Estimated by a model fitted to DFT

Compound  Functional  Remark  Work of separation [J m-2]
I4/mmm HfH2(101) on an Im-3m Mo(111) substrate  surrogate r²SCAN+rVV10  -  3
P4/mmm TiAl(101) on Pnna BiTaO4(010)  surrogate r²SCAN+rVV10  this method failed a lab check: work of separation  1.4
P-3m1 NiTe2(0001) on an I4_1/a CaWO4(112) substrate  surrogate r²SCAN+rVV10  this method failed a lab check: work of separation  0.3
Pm-3m ThTe(110) on a Pbam Bi2Al4O9(010) substrate  surrogate r²SCAN+rVV10  this method failed a lab check: work of separation  1.4
Fm-3m Co(110) on a P2_13 CoSi(100) substrate  surrogate r²SCAN+rVV10  -  3.5
R-3m HgIn(01-12) on a P-6m2 GaSe(0001) substrate  surrogate r²SCAN+rVV10  this method failed a lab check: work of separation  0.4
Fm-3m TbTe(100) on a P4/mbm Ta3B2(110) substrate  surrogate r²SCAN+rVV10  -  2.2
Ta(110) coating on NaTaO3(001) (orthorhombic perovskite structure)  surrogate r²SCAN+rVV10  this method failed a lab check: a work of adhesion's change between two substrates  2
Fm-3m SrCl2(111) on a Cccm SrGa2Te4(010) substrate  surrogate r²SCAN+rVV10  -  0.3
Co(0001) on NiGe(011) (MnP structure)  surrogate r²SCAN+rVV10  this method has passed no lab check, and failed one on pairs that react  3
P6_3/mmc TaS2(0001) on a C2/m NbTe2(20-1) substrate  surrogate r²SCAN+rVV10  -  0.3
Fm-3m Ca(100) on a Fm-3m TiN(100) substrate  surrogate r²SCAN+rVV10  -  1
Fm-3m ThP(100) on a P6_3/mmc Hf(0001) substrate  surrogate r²SCAN+rVV10  -  2.6
Fm-3m ThN(100) on an I-42d SiO2(001) substrate  surrogate r²SCAN+rVV10  this method failed a lab check: work of separation  2.2
Pm-3m PdCu3(110) on an I4/m Ti5Te4(100) substrate  surrogate r²SCAN+rVV10  -  1.4
Im-3m W(110) on a P4_2/nmc ZrO2(001) substrate  surrogate r²SCAN+rVV10  this method failed a lab check: work of separation  2.2
P4/mmm CoPt(001) on P21/c TlAsS2(001)  surrogate r²SCAN+rVV10  this method failed a lab check: work of separation  2.4
Im-3m Li(110) on an Im-3m Cs(110) substrate  surrogate r²SCAN+rVV10  -  0.4
Ag(001) coating on TaN-terminated Ta2N(−12−11) (ε-Fe2N structure)  surrogate r²SCAN+rVV10  this method has passed no lab check, and failed one on pairs that react  2.7
I41/amd HfSiO4(110) on I-42m Cu2CdSiTe4(001)  surrogate r²SCAN+rVV10  -  0.4
Fm-3m SrO(100) on a F-43m BAs(110) substrate  surrogate r²SCAN+rVV10  -  0.5
I-42d CaGeN2(110) on I-42d CuGaSe2(101)  surrogate r²SCAN+rVV10  -  1
P-3m1 Mg3Sb2(0001) on a Fm-3m BaO(100) substrate  surrogate r²SCAN+rVV10  -  1.1
P4_2/nmc HfO2(101) on a P-3m1 Ge2Sb2Te5(0001) substrate  surrogate r²SCAN+rVV10  -  0.4
Pm-3m MgAg(111) on a R-3m PtTe(0001) substrate  surrogate r²SCAN+rVV10  -  1.2
P-62m Yb3Si5(10-11) on a P2_13 PdGa(110) substrate  surrogate r²SCAN+rVV10  -  2.5
Fm-3m Fe3Al(100) on a P4_2/mnm MoO2(100) substrate  surrogate r²SCAN+rVV10  -  2.8
Cmcm ZrGe2(010) on Pm-3m ScPd3(110)  surrogate r²SCAN+rVV10  -  3.4
I4/mmm WSi2(101) on a Pm-3m LaPd3(110) substrate  surrogate r²SCAN+rVV10  -  3.5
P6_3/mmc Hf(10-11) on a R3c BiFeO3(11-20) substrate  surrogate r²SCAN+rVV10  this method failed a lab check: work of separation  5.1
Ca(111) on PdCoO2(01−12) (delafossite structure)  surrogate r²SCAN+rVV10  this method has passed no lab check, and failed one on pairs that react  2.6
Fm-3m Pt(100) on an I4_1md TaAs(101) substrate  surrogate r²SCAN+rVV10  -  4.5